Surrogate-model predictions

ML-r2SCAN+rVV10 gives a tetragonal ZnCN2(110)/orthorhombic InGaN2(100) [wurtzite (11-20)] junction an interface separation energy of 1.1 J m⁻². ML-r2SCAN+rVV10 predicts that a WC-type MoP(10-11)/cubic HfW2(110) junction has an interface separation energy of 4.8 J m⁻². ML-r2SCAN+rVV10 gives a cubic YH2(111)/orthorhombic SrSi6N8(110) junction (remark: this method failed a lab check: work of separation) an interface separation energy of 2.2 J m⁻². ML-r2SCAN+rVV10 gives an orthorhombic BiInO3(010)/cubic SrCl2(110) junction an interface separation energy of 0.8 J m⁻². ML-r2SCAN+rVV10 predicts that R-3 CaSnO3(0001) on P63/mmc MoSe2(0001) has an interface separation energy of 0.4 J m⁻². ML-r2SCAN+rVV10 predicts that Fm-3m TaN(100) on Pa-3 MgSe2(110) (remark: this method failed a lab check: work of separation) has an interface separation energy of 1.7 J m⁻². ML-r2SCAN+rVV10 predicts that a cubic TiN(100)/orthorhombic Sr2PdO3(001) junction (remark: this method failed a lab check: work of separation) has an interface separation energy of 1 J m⁻². ML-r2SCAN+rVV10 predicts that an A15 Nb3Te(100)/tetragonal Mn2Au(001) junction has an interface separation energy of 3.4 J m⁻². ML-r2SCAN+rVV10 predicts that SrMoO3(110) with a Hf(0001) overlayer (remark: this method has passed no lab check, and failed one on pairs that react) has a work of interfacial separation per unit area of 3.4 J m⁻². ML-r2SCAN+rVV10 gives a cubic RuAl(110)/hexagonal TiB2(10-12) junction an interface separation energy of 4.3 J m⁻². ML-r2SCAN+rVV10 predicts that a hexagonal Ti2InN(0001)/hexagonal Zr5Si3(0001) junction has an interface separation energy of 4.3 J m⁻². ML-r2SCAN+rVV10 gives a tetragonal Pd4Se(100)/tetragonal BaSrTi2O6(100) [perovskite (110)] junction (remark: this method failed a lab check: work of separation) an interface separation energy of 1.3 J m⁻². ML-r2SCAN+rVV10 gives K(110) on ZrSiO4(100) (zircon structure) (remark: this method failed a lab check: a work of adhesion's change between two substrates) a work of interfacial separation per unit area of 0.7 J m⁻². ML-r2SCAN+rVV10 gives a fcc Ag(100)/trigonal Ti2O(10-10) junction an interface separation energy of 3.1 J m⁻². ML-r2SCAN+rVV10 predicts that a monoclinic Nb2Se(100)/cubic ZnS(110) junction (remark: this method failed a lab check: work of separation) has an interface separation energy of 1 J m⁻². ML-r2SCAN+rVV10 gives a monoclinic Ag2ZnSiO4(010)/tetragonal K2PtCl4(201) junction an interface separation energy of 0.5 J m⁻². ML-r2SCAN+rVV10 predicts that a B2 PrMg(111)/B2 TbMg(111) junction has an interface separation energy of 2.5 J m⁻². ML-r2SCAN+rVV10 gives Pmmn Cu3Al(100) on P42/mnm GeO2(100) (remark: this method failed a lab check: work of separation) an interface separation energy of 1.3 J m⁻². ML-r2SCAN+rVV10 predicts that a tetragonal Zr5Te4(110)/orthorhombic MoO3(100) junction (remark: this method failed a lab check: work of separation) has an interface separation energy of 1.2 J m⁻². ML-r2SCAN+rVV10 gives Fm-3m SnTe(100) on F-43m GaSb(100) an interface separation energy of 0.7 J m⁻². ML-r2SCAN+rVV10 gives a monoclinic TaTe2(20-1)/rhombohedral MgTiO3(01-12) junction (remark: this method failed a lab check: work of separation) an interface separation energy of 0.3 J m⁻². ML-r2SCAN+rVV10 gives a hexagonal Ti(0001)/trigonal SiTe2(10-10) junction an interface separation energy of 2.9 J m⁻². ML-r2SCAN+rVV10 gives Fm-3m VH2(110) on I41/amd Mo2N(101) an interface separation energy of 4 J m⁻². ML-r2SCAN+rVV10 gives a cubic TiIr3(110)/rutile IrO2(101) junction an interface separation energy of 4 J m⁻². ML-r2SCAN+rVV10 gives β-gallia-structured Ga2O3(100) with a Be(0001) overlayer (remark: this method failed a lab check: a work of adhesion's change between two substrates) a work of interfacial separation per unit area of 0.6 J m⁻². ML-r2SCAN+rVV10 gives a fcc Cu(110)/cubic Rb2PtCl6(110) junction (remark: this method failed a lab check: work of separation) an interface separation energy of 0.7 J m⁻². ML-r2SCAN+rVV10 predicts that P4/mmm TiAl(001) on C2/m TiO(20-1) has an interface separation energy of 3.2 J m⁻². ML-r2SCAN+rVV10 predicts that an orthorhombic PtSi(011)/hexagonal Pt2B(10-10) junction has an interface separation energy of 2.7 J m⁻². ML-r2SCAN+rVV10 gives a bcc Mo(110)/tetragonal PdS(001) junction (remark: this method failed a lab check: work of separation) an interface separation energy of 3.2 J m⁻². ML-r2SCAN+rVV10 gives P6/mmm NbB2(10-11) on Fm-3m HfO2(110) (remark: this method failed a lab check: work of separation) an interface separation energy of 1.6 J m⁻². ML-r2SCAN+rVV10 predicts that a rutile RuO2(110)/hexagonal TiB2(10-12) junction has an interface separation energy of 5.1 J m⁻². ML-r2SCAN+rVV10 predicts that a hexagonal Ta2AlC(0001)/cubic C(111) junction (remark: this method failed a lab check: work of separation) has an interface separation energy of 6.4 J m⁻².